Estimated by a model fitted to DFT

Task: estimate the ML-predicted r²SCAN+rVV10 result for cubic LaNi$_{2}$ (111)/orthorhombic Bi$_{2}$TeO$_{6}$ (110) (remark: this method failed a lab check: work of separation).
Answer: interfacial work of separation 4.5 J m-2

Q: What does ML-predicted r²SCAN+rVV10 give for cubic ErSb (100)/L12 VRh$_{3}$ (100)?
A: The interfacial work of separation is 3 J m-2.

Q: What does ML-predicted r²SCAN+rVV10 give for P63/mmc Mg(10-11) on P4/mmm PdHg(110)?
A: The interfacial work of separation is 2.1 J m-2.

Task: estimate the ML-predicted r²SCAN+rVV10 result for CoAl (110) on Li$_{2}$O (110) (remark: this method failed a lab check: a work of adhesion's change between two substrates).
Answer: interfacial work of separation 1.3 J m-2

Task: estimate the ML-predicted r²SCAN+rVV10 result for cubic HfRu (111)/antifluorite Rh$_{2}$P (111).
Answer: interfacial work of separation 4 J m-2

Q: What does ML-predicted r²SCAN+rVV10 give for β-W (110)/rock-salt KI (110) (remark: this method failed a lab check: work of separation)?
A: The interfacial work of separation is 0.8 J m-2.

Task: estimate the ML-predicted r²SCAN+rVV10 result for I41/amd Sn(110) on I4/mmm Bi2O2Te(112) (remark: this method failed a lab check: work of separation).
Answer: interfacial work of separation 0.6 J m-2

Task: estimate the ML-predicted r²SCAN+rVV10 result for β′-NbRu (111)/orthorhombic Au$_{2}$O$_{3}$ (110) (remark: this method failed a lab check: work of separation).
Answer: interfacial work of separation 6.6 J m-2

Q: What does ML-predicted r²SCAN+rVV10 give for rhombohedral NaYS$_{2}$ (0001)/cubic GaAs (111)B?
A: The interfacial work of separation is 0.8 J m-2.

Q: What does ML-predicted r²SCAN+rVV10 give for TiAl (101) on LaInO$_{3}$ (100) (remark: this method failed a lab check: a work of adhesion's change between two substrates)?
A: The interfacial work of separation is 2.7 J m-2.

Q: What does ML-predicted r²SCAN+rVV10 give for orthorhombic IrSi (101)/fcc Al (111)?
A: The interfacial work of separation is 2.7 J m-2.

Q: What does ML-predicted r²SCAN+rVV10 give for cubic HfW$_{2}$ (111)/antifluorite Ir$_{2}$P (111)?
A: The interfacial work of separation is 5.1 J m-2.

Q: What does ML-predicted r²SCAN+rVV10 give for M'-GdTaO$_{4}$ (010)/orthorhombic YF$_{3}$ (101)?
A: The interfacial work of separation is 0.9 J m-2.

Q: What does ML-predicted r²SCAN+rVV10 give for orthorhombic In$_{4}$Te$_{3}$ (010)/cubic ScAuSn (110)?
A: The interfacial work of separation is 1 J m-2.

Task: estimate the ML-predicted r²SCAN+rVV10 result for hexagonal Ti (10-11)/rhombohedral KHoS$_{2}$ (0001) (remark: this method failed a lab check: work of separation).
Answer: interfacial work of separation 0.4 J m-2

Q: What does ML-predicted r²SCAN+rVV10 give for orthorhombic Hf$_{3}$AlN (001)/trigonal CaCd$_{2}$As$_{2}$ (0001) (remark: this method failed a lab check: work of separation)?
A: The interfacial work of separation is 1.7 J m-2.

Q: What does ML-predicted r²SCAN+rVV10 give for hexagonal Ti$_{5}$Si$_{3}$ (10-10)/C15 LuIr$_{2}$ (100)?
A: The interfacial work of separation is 4.5 J m-2.

Q: What does ML-predicted r²SCAN+rVV10 give for cubic Pd$_{13}$Te$_{3}$ (111)/cubic CdTe (111)A (remark: this method failed a lab check: work of separation)?
A: The interfacial work of separation is 1.9 J m-2.

Task: estimate the ML-predicted r²SCAN+rVV10 result for P63/mmc Lu(0001) on P4/mmm MnAl(001).
Answer: interfacial work of separation 3.3 J m-2

Q: What does ML-predicted r²SCAN+rVV10 give for tetragonal CdSnAs$_{2}$ (101)/cubic GaN (110)?
A: The interfacial work of separation is 0.7 J m-2.

Q: What does ML-predicted r²SCAN+rVV10 give for hexagonal Nb$_{3}$Te$_{4}$ (10-10)/CsCl-type TmTl (110)?
A: The interfacial work of separation is 1.6 J m-2.

Q: What does ML-predicted r²SCAN+rVV10 give for cubic ZrRh$_{3}$ (100)/tetragonal SrGa$_{4}$ (101)?
A: The interfacial work of separation is 3.9 J m-2.

Task: estimate the ML-predicted r²SCAN+rVV10 result for rhombohedral Ge$_{4}$As$_{2}$Te$_{7}$ (0001)/trigonal CaMg$_{2}$Sb$_{2}$ (0001).
Answer: interfacial work of separation 0.4 J m-2

Q: What does ML-predicted r²SCAN+rVV10 give for Sc (0001) on KBr (001) (remark: this method failed a lab check: a work of adhesion's change between two substrates)?
A: The interfacial work of separation is 0.5 J m-2.

Task: estimate the ML-predicted r²SCAN+rVV10 result for cubic Ni$_{3}$Ge (111)/cubic BaF$_{2}$ (110) (remark: this method failed a lab check: work of separation).
Answer: interfacial work of separation 0.4 J m-2

Task: estimate the ML-predicted r²SCAN+rVV10 result for P6/mmm ZrB2(11-20) on P4/mmm NbIr(100).
Answer: interfacial work of separation 4.9 J m-2

Q: What does ML-predicted r²SCAN+rVV10 give for cubic YPd$_{3}$ (111)/tetragonal FeNi (001)?
A: The interfacial work of separation is 3.2 J m-2.

Task: estimate the ML-predicted r²SCAN+rVV10 result for Pm-3m FeNi3(110) on I23 Bi12SiO20(110) (remark: this method failed a lab check: work of separation).
Answer: interfacial work of separation 1.5 J m-2

Task: estimate the ML-predicted r²SCAN+rVV10 result for bcc Na (111)/cubic YB$_{6}$ (110).
Answer: interfacial work of separation 1.8 J m-2

Q: What does ML-predicted r²SCAN+rVV10 give for Hf(0001) on B2O3(01−11) (trigonal boria structure) (remark: this method failed a lab check: a work of adhesion's change between two substrates)?
A: The interfacial work of separation is 1.2 J m-2.

Q: What does ML-predicted r²SCAN+rVV10 give for R-3m PtCoO2(01-12) on Fm-3m Au(100)?
A: The interfacial work of separation is 1.7 J m-2.

Task: estimate the ML-predicted r²SCAN+rVV10 result for cubic YPd$_{3}$ (110)/antiperovskite Ti$_{3}$AlN (110).
Answer: interfacial work of separation 5.1 J m-2